* P42/nmc Zn3P2(100) on P21/m Ir4Si5(001): ML-r2SCAN+rVV10 smallest cross-interface atomic separation 2.23 Å
* Nb(100) on top of CuAl(10-1): ML-r2SCAN+rVV10 smallest cross-interface atomic separation 2.57 Å
* CuAl2(211) on top of HoAs(100): ML-r2SCAN+rVV10 smallest cross-interface atomic separation 2.45 Å
* Co2B(110) on top of GaAs(110), fit 2: ML-r2SCAN+rVV10 smallest cross-interface atomic separation 2.25 Å
* Nb2GaC(0001) on top of TlF3(010): ML-r2SCAN+rVV10 smallest cross-interface atomic separation 2.00 Å
* ZrSiO4(100) on top of Ca4P2O(001): ML-r2SCAN+rVV10 smallest cross-interface atomic separation 2.27 Å
* Re(10-10) on top of hexagonal NbN(10-11): ML-r2SCAN+rVV10 smallest cross-interface atomic separation 2.31 Å
* WS2(0001) on top of NaInS2(10-14): ML-r2SCAN+rVV10 smallest cross-interface atomic separation 3.27 Å
* ErAs(100) on top of CuTe(001): ML-r2SCAN+rVV10 smallest cross-interface atomic separation 3.36 Å
* AgAlS2(101) on top of Cu2CdSiTe4(110): ML-r2SCAN+rVV10 smallest cross-interface atomic separation 2.25 Å
* Fm-3m Cu(110) on P42/mnm MgF2(110): ML-r2SCAN+rVV10 smallest cross-interface atomic separation 2.14 Å
* YCuO2(11-20) on top of BeTe(100), fit 2: ML-r2SCAN+rVV10 smallest cross-interface atomic separation 1.51 Å